Machine-learning estimates for possibly hypothetical materials:

KAsOF₂ in No. 62 / ML-DFT-r2SCAN / shear modulus: 10.2 GPa
Al4SnTe5Se2 in C2 / ML-DFT-r2SCAN / shear modulus: 13.9 GPa
Cu6MnFe in P4/mmm / ML-DFT-r2SCAN / shear modulus: 55 GPa
LaCu₄Zn in No. 65 / ML-DFT-r2SCAN / shear modulus: 36.4 GPa
MgRh₂O₄ in No. 91 / ML-DFT-r2SCAN / shear modulus: 63 GPa
LaMg3N3 in C2/m / ML-DFT-r2SCAN / shear modulus: 67 GPa
Zr₈Sn₇N₁₄ in No. 10 / ML-DFT-r2SCAN / shear modulus: 44.4 GPa
Cd3Ga2Si2As2N2S4 in P1 / ML-DFT-r2SCAN / shear modulus: 35.2 GPa
YSc4Al2Pd7 in P4/mmm / ML-DFT-r2SCAN / shear modulus: 38.6 GPa
V₁₂Au₃Ge in No. 47 / ML-DFT-r2SCAN / shear modulus: 84 GPa
BaTe₂AsS in No. 115 / ML-DFT-PBEsol / shear modulus: 13.2 GPa
NdScIn₄S₆ in No. 164 / ML-r2SCAN+rVV10 / shear modulus: 21.9 GPa